Machine-learning estimates, not calculations

According to ML-HSE06, interstitially diffusing C, q = +4 in ZrSiO4 (zircon-type) has a migration energy of 1.85 eV.
According to surrogate HSE06, a nearest-neighbor pair of a Sc_Al substitution and Mg in place of one Al atom in θ-Al2O3 has a complex binding energy for total charge -1 of 0.05 eV.
At the ML-estimated HSE06 level, a nearest-neighbor pair of a Mn atom at an interstitial site and Al at a Si site in β-Si3N4 (remark: shallow levels aren't counted) shows a location of ε(0/-1) above the valence band edge of 3.78 eV.
At the ML-estimated HSE06 level, a single Ge atom replacing Ga adjacent to P at a site normally held by Ga in alpha-GaN shows a neutral complex dissociation energy of 0.27 eV.
At the ML-HSE06 level, a nearest-neighbor pair of a Ni interstitial and interstitial Co in monoclinic HfO2 shows a binding energy of the neutral pair of 0.39 eV.
At the estimated r2SCAN level, Al on interstitial sites in charge state +3 in Cu2O (cuprite) shows an activation energy for migration of 0.74 eV.
According to ML-HSE06, a single Cl interstitial paired with Nb substituting for Sr at nearest-neighbour distance in antiferrodistortive SrTiO3 has a E_B (neutral) of 1.2 eV.
At the surrogate HSE06 level, the Al_Si substitutional defect and an empty Si lattice site on neighbouring sites in hafnon, HfSiO4 shows a binding energy with pair and constituents neutral of 0.74 eV.
According to estimated HSE06, the Pd_Si-C_i pair in silicon (remark: shallow levels aren't counted) has a transition level above valence band (0/-1) of 0.75 eV.
At the surrogate HSE06 level, diffusing Zr interstitials in charge state +2 in YF3 (space group Pnma) (orthorhombic) shows a kinetic barrier to long-range diffusion of 1.7 eV.
According to ML-estimated HSE06 hybrid DFT, Zn on Ga's site next to interstitial vanadium (V, which isn't a vacancy) in InGaZnO4 (space group P2/m) (an ordered alloy) has a binding energy Eb (positive if bound) for (Zn_Ga–vanadium_i)^{×} formed from Zn_Ga′ + vanadium_i^{•} of 0.8 eV.
According to ML-estimated HSE06, Se on C's site next to interstitial H in diamond (remark: shallow levels aren't counted) has a transition level above valence band (0/-1) of 5.06 eV.